Machine-learning estimates, not calculations

{"compound": "R-3 Mo3Te4 (10-11) with a Fm-3m Pb (100) overlayer", "method": "ML-estimated r2SCAN+rVV10", "work of separation [J/m^2]": 0.77}